Estimated by a model fitted to DFT

| Formula | Case | Functional | Remark | Result |
|---|---|---|---|---|
| cubic gallium monoarsenide | Mo replacing Ga next to N replacing As (Mo(Ga)–N(As)) | estimated hybrid DFT (HSE06) | - | binding energy (positive if they attract) (Mo_Ga(+1) + N_As(0) → Mo_Ga–N_As(+1)) 0.42 eV |
| m-zirconium(IV) oxide | Ge replacing Zr next to In replacing Zr (Ge(Zr)–In(Zr)) | ML-estimated hybrid DFT (HSE06) | shallow levels aren't counted | transition level above valence band (0/-1) 0.86 eV |